Estimates, from a fitted model

ML-estimated band gap [electronvolts]:
RbVS0.9Se0.1O6, 2.4
MgSb1.6As0.4Se4, 1.1
Cs2F10K5Pr, 8.8
Mg0.52In0.48O, 2.9
Sn2SbS1.91Se0.09I3, 1.6
Gd0.24Lu2.76NbO7, 3.8
Cs1.7LiYK0.3F6, 10.1
Rb2Sn(AsSe3)2, 1.5
Ba0.1Sr0.9PtB2O6, 2.7
Tl2Zn0.1Hg2.9Se4, 1.5
Tl2.9Rb0.1VS4, 1.8
GaSe0.12Te0.88, 1.6
Na2W3Se3O16, 3.8
ZnHg3(OCl2)2, 2.8
LuBi0.96La0.04O4, 2.4
TaGdS4, 1.5
YBiSbCl0.92N0.08O4, 2.3
Cu6Sn6O24H12, 3.0
Al0.55Cd0.55Sb0.45Te0.45, 1.7
Ca2.91Ba0.09AsBr3, 2.9
NaSb3Te4O16, 3.9
La2.92Nd0.08LuSe6, 1.3
Ag3P2I3Cl6, 2.8
Cu0.05TiS0.6Se1.4, 0.27